Estimated by a model fitted to DFT

ML-DFT (r2SCAN) predicts that Ru_{i} migration in monoclinic ZrO2 (P21/c) (q=+2) has a migration barrier of 3.43 eV.
ML-DFT (r2SCAN) gives Br_{i} migration in rutile GeO2 (P42/mnm) (q=+1) a migration barrier of 0.69 eV.